These calculated values have been blurred a little, so none is exact

We ran approximate r2SCAN on N migration by the interstitial mechanism in CaF2 in Fm-3m (fluorite-type, charge +1, unpaired electrons: 2) and found that its migration barrier for 3D percolation is 0.75 eV.
We ran approximate HSE06 on Fe migration by the interstitial mechanism in Ga2O3 in C2/m (β-phase, charge +3, unpaired electrons: 5) and found that its migration barrier height along [0 1 0] is 0.14 eV.